Crystal, Space group, Case, Theory, Remark, Result
MgBeSi (magnesium beryllium silicide), "F-43m, cubic", -, ML-DFT (r2SCAN), -, electron-phonon resistivity at 300 K 38.0 uOhm cm
Zr3Pd3Sb4 (zirconium palladium antimonide), "I-43d, cubic", "(211) surface plane, from the bulk band edges", ML-hybrid DFT (HSE06), -, IP 4.91 eV
amorphous Sr0.53Si0.31Ta0.16O1.07N0.32, -, -, ML-DFT (r2SCAN), a learned potential made the glass, formation energy per atom -2.70 eV per atom
La6Ir2Al, C2/m, -, ML-DFT (r2SCAN), -, intraband plasma frequency 2.63 eV
amorphous Nb0.9Hf0.1O2.45 on monolayer WSe2, -, -, ML-r2SCAN with hybrid band edges, a learned potential made the glass; this method failed a lab check, conduction band offset of Nb0.9Hf0.1O2.45 with respect to WSe2 -0.42 eV
Y3Pt12N4O2, P4/nmm, -, ML-DFT (r2SCAN), -, electron-phonon resistivity at 300 K 61 uOhm cm
Zr2Pd contact to GaN(0001), -, -, ML-DFT (r2SCAN), -, specific interfacial energy -0.59 J/m²
P63/mmc Cr2AlC(0001) on top of P21/c As2S3(010), -, -, ML-r2SCAN+rVV10 with HSE06 band edges, this method failed a lab check, barrier height ΦBn 1.68 eV
Pmn21 Cu2MgSiS4(010) deposited on P-3m1 Ac2O3(01-11), -, -, ML-r2SCAN+rVV10, this method failed a lab check, interfacial work of separation 0.75 J/m²
amorphous Si36Ge25Se15Te24, -, -, ML-r2SCAN+rVV10, a learned potential made the glass, formation energy per atom 0.03 eV per atom
K2ZrTeSe2, "Cmcm, orthorhombic", "Va_Te, under the most favorable growth conditions for the defect", ML-r2SCAN+rVV10 with HSE06 band edges, further charges may be stable, formation energy with the Fermi level at midgap 1.20 eV
intermetallic Hf3TiTa2Al2, "Pmmm, orthorhombic", -, "ML-r2SCAN, quasi-harmonic to first order", -, αV/3 at 300 K (r2SCAN) 7.2 10⁻⁶/K